amorphous SiO<sub>2</sub>/HfO<sub>2</sub> stack with an oxide layer whose cations are 50% polonium and 50% yttrium at a combined areal density of 3.6×10¹⁴ cm⁻²
functional: ML-r²SCAN
remark: a learned potential made the glass; this method failed a lab check; the HfO2 is largely crystalline
ΔV<sub>th</sub>: -0.736 V